Machine-learning estimates, not calculations

With ML-r2SCAN+rVV10, we obtain for the trigonal platinum diselenide (0001)/3C-Ag(111) interface a W_sep of 0.98 J/m^2.
With ML-r2SCAN+rVV10, we obtain for the α-NdB₃O₆(101̄)/orthorhombic LaAsTe(001) interface a W_sep of 0.7 J/m^2.
With ML-r2SCAN+rVV10, we obtain for the cubic lanthanum nitride (100)/rhombohedral molybdenum disulfide (0001) interface a W_sep of 0.67 J/m^2.
With ML-r2SCAN+rVV10, we obtain for the cubic LaNi₂(110)/face-centered cubic platinum(111) interface a W_sep of 4.11 J/m^2.
With ML-r2SCAN+rVV10, we obtain for the hexagonal thulium(0001)/rhombohedral KErS₂(101̄1) interface (remark: this method failed a lab check: work of separation) a W_sep of 1.48 J/m^2.
Calculations on the cubic lanthanum(111)/body-centered cubic vanadium(110) interface with ML-r2SCAN+rVV10 yield a W_sep of 2.96 J/m^2.
Calculations on the tetragonal lanthanum copper oxysulfide (001)/trigonal magnesium bromide (0001) interface with ML-r2SCAN+rVV10 yield a W_sep of 0.33 J/m^2.
With ML-r2SCAN+rVV10, we obtain for the orthorhombic Pd₇Se₄(010)/cubic Cu₃Au(100) interface a W_sep of 2.69 J/m^2.
Calculations on the trigonal samarium oxysulfide (011̄1)/gallium selenide (0001) (P6₃/mmc) interface with ML-r2SCAN+rVV10 yield a W_sep of 0.31 J/m^2.
Calculations on the tetragonal MnIr(112)/orthorhombic Na₂PtO₂(011) interface with ML-r2SCAN+rVV10 (remark: this method failed a lab check: work of separation) yield a W_sep of 1.4 J/m^2.
With ML-r2SCAN+rVV10, we obtain for the hexagonal tungsten diboride (0001)/titanium dioxide (101) (P4₂/mnm) interface (remark: this method failed a lab check: work of separation) a W_sep of 2.85 J/m^2.
Calculations on the tetragonal TiGa₃(001)/rhombohedral calcium cyanamide (011̄2) interface with ML-r2SCAN+rVV10 (remark: this method failed a lab check: work of separation) yield a W_sep of 1.02 J/m^2.
With ML-r2SCAN+rVV10, we obtain for the tetragonal copper indium diselenide (110)/yellow thallium iodide (111) interface a W_sep of 0.35 J/m^2.
With ML-r2SCAN+rVV10, we obtain for I4/mmm WSi2(001) on P63/mmc Ti3SiC2(10-12) a W_sep of 3.26 J/m^2.
Calculations on the cubic Li₂AgSb(110)/tetragonal silver indium sulfide (110) interface with ML-r2SCAN+rVV10 yield a W_sep of 0.91 J/m^2.
With ML-r2SCAN+rVV10, we obtain for the hexagonal molybdenum ditelluride (0001)/rhombohedral RbHoS₂(0001) interface a W_sep of 0.21 J/m^2.
With ML-r2SCAN+rVV10, we obtain for the cubic LaPd₃(100)/orthorhombic bismuth indate (100) interface (remark: this method failed a lab check: work of separation) a W_sep of 1.9 J/m^2.
With ML-r2SCAN+rVV10, we obtain for the NaCl-type lithium iodide (110)/tetragonal AlInAs₂(112) [zincblende (110)] interface a W_sep of 0.64 J/m^2.
Calculations on the D019 trititanium aluminide (0001)/hexagonal BaAg₅(0001) interface with ML-r2SCAN+rVV10 yield a W_sep of 2.86 J/m^2.
Calculations on Fm-3m LaTe(100) on I4/mmm VNi3(001) with ML-r2SCAN+rVV10 yield a W_sep of 2.35 J/m^2.
Calculations on the cubic YIr₂(110)/rhombohedral Ca₂PI(0001) interface with ML-r2SCAN+rVV10 (remark: this method failed a lab check: work of separation) yield a W_sep of 0.7 J/m^2.
Calculations on tungsten(110) in contact with Mo-terminated A15-structured trimolybdenum silicide (110) with ML-r2SCAN+rVV10 (remark: this method has passed no lab check, and failed one on pairs that react) yield a W_sep of 5.19 J/m^2.
With ML-r2SCAN+rVV10, we obtain for R-3m Bi(01-12) on P3221 SiO2(10-10) (remark: this method failed a lab check: work of separation) a W_sep of 1.25 J/m^2.
Calculations on the monoclinic Pt₃Si(101̄)/layered perovskite Ca₃Ti₂O₇(100) interface with ML-r2SCAN+rVV10 (remark: this method failed a lab check: work of separation) yield a W_sep of 1.66 J/m^2.